Machine-learning estimates, not calculations

diamond cubic Si (No. 227), N–Si complex (N$_\text{i}$–Si$_\text{i}$)
functional: surrogate HSE06
remark: shallow levels aren't counted
(+/−) CTL above the VBM: 1.09 eV

tetragonal TiSrO$_3$, Na–Li complex (Na$_\text{Ti}$–Li$_\text{i}$)
functional: ML-predicted HSE06
remark: shallow levels aren't counted
(0/2−) CTL above the VBM: 1.05 eV

zircon-type HfSiO$_4$, Na–S complex (NaSi–SO)
functional: ML-predicted HSE06
remark: shallow levels aren't counted
(3+/+) CTL above the VBM: 1.75 eV

monoclinic ZrO$_2$ (No. 14), C–Fe complex (C$_\text{i}$–Fe$_\text{i}$)
functional: estimated HSE06
remark: shallow levels aren't counted
(2+/+) CTL above the VBM: 2.81 eV

4H-SiC (P63mc), As on Si's site next to Te on Si's site
functional: surrogate HSE06
remark: shallow levels aren't counted
(2+/+) CTL above the VBM: 1.81 eV

cubic C (No. 227), As–Li complex (As$_\text{C}$–Li$_\text{i}$)
functional: estimated HSE06
remark: shallow levels aren't counted
(2+/+) CTL above the VBM: 2.56 eV

bixbyite In$_2$O$_3$ (No. 206), vacancy–Ni complex (V$_\text{In}$–Ni$_\text{i}$)
functional: ML-estimated HSE06
remark: shallow levels aren't counted
(+/−) CTL above the VBM: 1.19 eV

CaF2 (Fm-3m), N on F's site next to interstitial O
functional: ML-predicted HSE06
remark: shallow levels aren't counted
(3+/2+) CTL above the VBM: 1.22 eV

monoclinic ZnGaInO$_4$ (No. 10), B–Hf complex (BGa–HfIn), long-range-ordered alloy
functional: ML-predicted HSE06
remark: shallow levels aren't counted
(2+/+) CTL above the VBM: 0 eV

zinc-blende GaAs, Nb–Y complex (NbGa–YGa)
functional: surrogate HSE06
remark: shallow levels aren't counted
(2+/+) CTL above the VBM: 0.42 eV

cubic InP (No. 216), Ga–Si complex (GaP–SiP)
functional: ML-predicted HSE06
remark: shallow levels aren't counted
(+/0) CTL above the VBM: 0.32 eV

monoclinic HfO2 (P21/c), Cu on Hf's site next to interstitial H
functional: ML-predicted HSE06
remark: shallow levels aren't counted
(+/0) CTL above the VBM: 0.59 eV

h-BN (P63/mmc), Cl on N's site next to Na on B's site
functional: ML-predicted HSE06
remark: shallow levels aren't counted
(+/0) CTL above the VBM: 2.39 eV

wurtzite AlN (P63mc), Mn on Al's site next to Ti on Al's site
functional: ML-HSE06
remark: shallow levels aren't counted
(+/0) CTL above the VBM: 1.69 eV

zinc-blende GaP (F-43m), Nb on Ga's site next to O on P's site
functional: surrogate HSE06
remark: shallow levels aren't counted
(0/−) CTL above the VBM: 1.54 eV

α-quartz SiO$_2$ (No. 154), Mg–vacancy complex (MgSi–VSi)
functional: estimated HSE06
remark: shallow levels aren't counted
(0/−) CTL above the VBM: 2.92 eV